Task: estimate the ML-r²SCAN result for monoclinic Sr₃Au₃Fe [C2/m].
Answer: ωp,min 1.7 eV

Task: estimate the ML-r2SCAN+rVV10 result for trigonal FeTa₂S₄ [P3̄m1].
Answer: ωp,min 0.7 eV